- ordered Mg0.5Cd1.5RuSe4 (P-4m2, tetragonal), Se on the Mg site: ML-r2SCAN+rVV10 with HSE06 band edges (remark: further charges may be stable) (+/0) donor level above the valence band 0.4 eV
- VSe5 (C2, monoclinic), Br on the Se site: ML-HSE06 (remark: further charges may be stable) (+/0) donor level above the valence band 0.4 eV
- Ba3NF3 (P2_1/m, monoclinic), Eu on the Ba site: ML-HSE06 (remark: further charges may be stable) (+/0) donor level above the valence band 1.3 eV
- ZrSe3 (P2_1/m, monoclinic), As on the Se site: ML-r2SCAN+rVV10 with HSE06 band edges (remark: further charges may be stable) (+/0) donor level above the valence band 0.1 eV
- ZnSe (F-43m, cubic), F on the Se site: ML-HSE06 (remark: further charges may be stable) (+/0) donor level above the valence band 2.1 eV
- CdMg5O6 (C2/m, monoclinic), N on the O site: ML-r2SCAN with HSE06 band edges (remark: further charges may be stable) (+/0) donor level above the valence band 0.9 eV
- Sr2Ge3S8 (C2/m, monoclinic), S vacancy: ML-HSE06 (remark: further charges may be stable) (+/0) donor level above the valence band 1.4 eV
- TiGaNaSe3 (Pnma, orthorhombic), H interstitial defect: ML-HSE06 (remark: further charges may be stable) (+/0) donor level above the valence band 0.6 eV